Crystal	Space group	Case	Method	Ionization energy [eV]
BaIn2Se4	Cccm	(011) surface, from the bulk band edges	ML-r2SCAN	6.19